Learned estimates of DFT results for materials that may not exist (not first-principles results)

Crystal	Symmetry	Functional	Elastic constant C33 [GPa]
Ca3La7In3Rh	P63/mmc, #194	ML-r2SCAN	63
Hf5W4Mn	P4/mmm, #123	ML-r2SCAN	230
GeNi2(SiO4)2	P21/c, #14	ML-r2SCAN+U	236
Cu3Ag	Immm	ML-r2SCAN	190
Y3Nb3Al3Fe4Co11	P2/m, #10	ML-r2SCAN	265
Ba9Al4Ga2Pd9	P3	ML-r2SCAN	54
HoMn	P4/mmm	ML-r2SCAN	88
Mo8H8Cu3Li2O16	P-1, #2	ML-r2SCAN+rVV10	164